| crystal | symmetry | case | method | remark | result |
|---|---|---|---|---|---|
| Ca3GaS3O13 | Cmce | - | ML-hybrid DFT (HSE06) | - | high-frequency relative permittivity 2.62 |
| Li4MoO5 | P-1 | Li self-interstitial (Li_i) | ML-DD-RSH-CAM | further charges may be stable | (0/1+) donor level above the valence band 4.48 eV |
| Hf2ZnSi4 | Cmcm | - | ML-DFT (r2SCAN) | - | shear modulus G 91 GPa |
| InGaAs (62.5% In)/AlGaSb (25% Al) grown on GaP0.25Sb0.75(001) | - | - | ML-HSE06+SOC | this method failed a lab check | CBO (Al0.25Ga0.75Sb relative to In0.625Ga0.375As) 1.05 eV |
| ThAl3(111) slab | Pm-3m | - | ML-DFT (r2SCAN) | - | specific surface energy 1.13 J/m^2 |
| amorphous silicon phosphorus hafnium oxide (P/(Si+P+Hf) = 0.24, Hf/(Si+P+Hf) = 0.21) | - | - | ML-DFT (r2SCAN) | a learned potential made the glass | static dielectric constant 5.50 |
| cubic YZn (100) deposited on α-Li2O (111) | - | - | ML-r²SCAN+rVV10 with HSE06 band edges | this method failed a lab check | n-SBH 3.03 eV |
| a-As-Ge (31 at.% Ge, balance As) | - | - | an ML model of a learned potential | - | ρ 4.73 g/cm^3 |